Estimates, from a fitted model

# ML-estimated volume per atom [Å³]; ML-estimated formation enthalpy [eV/atom]; ML-estimated Debye temperature [K]
Pb3BO5: 16.1 -1.61 203
NaPr2C2O4F3: 13.4 -2.91 353
Pr3GeO (No. 221): 23 -1.67 246
TiNaKO3: 14.4 -2.69 430
C6H4Br5Re2O4: 18.1 -0.42 155
H8AuC2Br4NO: 15.2 -0.39 156
Mg(AsF6)F (Imma): 13.8 -2.76 326
AsH7ZnN2O4: 9.4 -0.90 360
K8SnSb3.8As0.2: 40 -0.54 162
Mo4Zn3SO14: 15.2 -1.89 319
MnTiGe2: 14.8 -0.44 419
Sm4Ni3O10: 11.5 -2.72 411
Sm4CrAsS9: 21 -1.73 286
AlSeBr: 29 -1.23 159
Ga5CeIO11 (No. 14): 13.0 -2.25 415
VCs3F6: 21 -3.16 202
AsBaFMgO4: 13.9 -2.80 395
Tl2H2SeO5F2: 14.3 -1.16 185
ZrSi2Sc2: 18.9 -0.91 470
Sm0.9La0.1P5O14: 13.1 -2.68 432
Rb2EuPWO8: 16.5 -2.75 286
Ag4Cu3K2B12O24: 11.4 -2.08 422
Er2SrB4O10: 10.8 -3.26 515
MnB2Ga3S8: 20 -0.80 310
H5RuC5NClO4: 12.1 -0.54 255
Fe4Gd5Si14 (No. 14): 16.3 -0.58 441
Ce2S7Cl2O17: 15.9 -1.85 285
NaO2P: 13.8 -2.23 392
MoO: 11.2 -1.40 489
SnSb0.9Bi1.1Te4: 32 -0.25 160
PrAs0.06P0.94: 26 -1.70 324
In3S5: 23 -0.72 246